Estimated by a model fitted to DFT

formula	theory	remark	ideal work of separation [J m-2]
I4/mmm BaO2(001) on Pnma Sb2S3(100)	estimated r2SCAN+rVV10	-	0.3
Pm-3m TlBr(110) on Pm-3m KTaO3(110)	estimated r2SCAN+rVV10	-	0.84
Pnma SrCaSi(001) on P4/nmm LaOCl(001)	estimated r2SCAN+rVV10	-	0.51
1T-PdTe2(0001)/hexagonal VB2(10-12) interface	estimated r2SCAN+rVV10	-	2.13
CrB-type TaB(001)/cubic BeSe(110) interface	estimated r2SCAN+rVV10	this method failed a lab check: work of separation	1.4
Fm-3m Cs2SnCl6(111) on R-3m RbNdS2(0001)	estimated r2SCAN+rVV10	-	0.28
Cmcm Zr3AlN(001) on P4/mmm NbIr(100)	estimated r2SCAN+rVV10	-	4.69
P6/mmm YSi2(11-20) on Fm-3m LaS(100)	estimated r2SCAN+rVV10	-	1.21